Surrogate-model predictions

1. Ge in Fd-3m, Ta migration by the vacancy mechanism, diamond-cubic, on Ge's site, paired with a vacancy of Ge, charge 0: ML-predicted HSE06 migration barrier 1.68 eV
2. baddeleyite (ZrO₂), In_Zr–Re_Zr complex: ML-HSE06 pair binding energy for E_F = E_v + E_g/2 (positive if bound) 0.54 eV